These calculated values have been blurred a little, so none is exact

gallium(III) arsenide (GaAs), gallium monovacancy complexed with oxygen incorporated on the arsenic sublattice (V_Ga–O_As) by approximate HSE06 => transition level ε(−1/0) measured from the VBM 0.59 eV
IGZO (InGaZnO₄) in P2/m, gallium monovacancy complexed with a zinc-on-gallium antisite defect (V_Ga–Zn_Ga), alloy in an ordered configuration by approximate HSE06 (remark: the host may rearrange around Zn_Ga–v_Ga(+2); Zn_Ga–v_Ga(+2) has rearranged away from the named sites; Zn_Ga–v_Ga(+1) can rearrange into a lower defect; the host may rearrange around Zn_Ga–v_Ga(+1)) => transition level ε(+1/+2) measured from the VBM 0.82 eV
gallium(III) nitride (GaN), gallium monovacancy complexed with tin incorporated on the gallium sublattice (V_Ga–Sn_Ga) by approximate HSE06 => transition level ε(−1/0) measured from the VBM 1.26 eV
alpha-aluminum oxide, zirconium incorporated on the aluminum sublattice complexed with carbon incorporated on the oxygen sublattice (Zr_Al–C_O) by approximate HSE06 => transition level ε(0/+1) measured from the VBM 3.02 eV
monoclinic hafnia in P2₁/c, yttrium incorporated on the hafnium sublattice complexed with tin incorporated on the hafnium sublattice (Y_Hf–Sn_Hf) by approximate HSE06 => transition level ε(−3/−1) measured from the VBM 5.37 eV
bixbyite In2O3 in Ia-3, Mg on In's site next to interstitial F by approximate HSE06 (remark: Mg_In–F_i can rearrange into a lower defect) => transition level ε(−2/−1) measured from the VBM 2.09 eV
aluminum nitride (AlN), nitrogen monovacancy complexed with beryllium incorporated on the aluminum sublattice (V_N–Be_Al) by approximate HSE06 => transition level ε(+1/+2) measured from the VBM 1.28 eV
rutile GeO2 in P42/mnm, F on O's site next to N on O's site by approximate HSE06 (remark: F_O–N_O(+6) may not be converged; F_O–N_O(+4) may not be converged; the host may rearrange around F_O–N_O(+6)) => transition level ε(+4/+6) measured from the VBM 0.09 eV
4H-silicon carbide in P6₃mc, silicon-on-carbon antisite defect complexed with magnesium incorporated on the silicon sublattice (Si_C–Mg_Si) by approximate HSE06 => transition level ε(0/+3) measured from the VBM 0.9 eV
HfZrO4 in Pc, F on O's site next to a vacancy of O, an ordered alloy by approximate HSE06 => transition level ε(0/+1) measured from the VBM 5.31 eV
monoclinic gallium(III) oxide, zinc incorporated on the gallium sublattice complexed with sulfur incorporated on the oxygen sublattice (Zn_Ga–S_O) by approximate HSE06 (remark: S_O–Zn_Ga(+5) can rearrange into a lower defect; S_O–Zn_Ga(+5) has rearranged away from the named sites; S_O–Zn_Ga(+5) may not be converged; the host may rearrange around S_O–Zn_Ga(+5)) => transition level ε(+3/+5) measured from the VBM 1.13 eV
zinc-blende SiGe in F-43m, Ga on Si's site next to Ga on Si's site, an ordered alloy by approximate HSE06 => transition level ε(−2/−1) measured from the VBM 0.17 eV
silicon (Si), carbon interstitial complexed with substitutional antimony (Cᵢ–Sb_Si) by approximate HSE06 => transition level ε(+1/+2) measured from the VBM 0.39 eV
bixbyite scandia, nitrogen incorporated on the oxygen sublattice complexed with fluorine incorporated on the oxygen sublattice (N_O–F_O) by approximate HSE06 (remark: the host may rearrange around F_O–N_O(+5)) => transition level ε(+3/+5) measured from the VBM 0.42 eV
calcium fluoride (CaF₂) in Fm3̄m, calcium monovacancy complexed with a calcium monovacancy (V_Ca–V_Ca) by approximate HSE06 (remark: v_Ca–v_Ca(-3) may not be converged; v_Ca–v_Ca(-4) may not be converged) => transition level ε(−4/−3) measured from the VBM 3.49 eV
C in Fd-3m, Mg on C's site by approximate HSE06 => transition level ε(0/+1) measured from the VBM 1.34 eV
m-zirconium dioxide, strontium incorporated on the zirconium sublattice complexed with chlorine incorporated on the oxygen sublattice (Sr_Zr–Cl_O) by approximate HSE06 (remark: Cl_O–Sr_Zr(+1) has rearranged away from the named sites; the host may rearrange around Cl_O–Sr_Zr(+1)) => transition level ε(+1/+3) measured from the VBM 1.19 eV